Surrogate-model predictions for real and hypothetical materials (not simulated directly)

[ML-r²SCAN with HSE06 band edges] NbPd3 deposited on H-terminated diamond (100) (remark: this method failed a lab check): electron barrier = 4.8 eV
[ML-r²SCAN with HSE06 band edges] ZrSi2 on c-BN(001) (remark: this method failed a lab check): electron barrier = 3.2 eV
[ML-r²SCAN with HSE06 band edges] Zr2Pd on InGaP2(110) (remark: this method failed a lab check): electron barrier = 0.8 eV
[ML-r²SCAN with HSE06 band edges] triiron silicide deposited on silicon (110), with As segregation (remark: this method failed a lab check): electron barrier = 0.3 eV
[ML-r²SCAN with HSE06 band edges] chromium diphosphide deposited on c-BN (110) (remark: this method failed a lab check): electron barrier = 3.1 eV
[ML-r²SCAN with HSE06 band edges] ZrGa2 deposited on β-Ga2O3 (001) (remark: this method failed a lab check): electron barrier = 0.0 eV
[ML-r²SCAN with HSE06 band edges] AuCu deposited on SiGe (110) (remark: this method failed a lab check): electron barrier = 0.8 eV
[ML-r²SCAN with HSE06 band edges] Zr2Ga on SiGe(110) (remark: this method failed a lab check): electron barrier = 0.5 eV
[ML-r²SCAN with HSE06 band edges] Sc3RuC4 deposited on aluminum phosphide (110) (remark: this method failed a lab check): electron barrier = 0.5 eV
[ML-r²SCAN with HSE06 band edges] YGa2 on InGaAs2(001) (remark: this method failed a lab check): electron barrier = -0.3 eV
[ML-r²SCAN with HSE06 band edges] ErPt2 deposited on gallium phosphide (100) (remark: this method failed a lab check; 4f levels left out): electron barrier = 1.0 eV
[ML-r²SCAN with HSE06 band edges] Hf5Si3 deposited on 6H-SiC (000-1) (remark: this method failed a lab check): electron barrier = 0.8 eV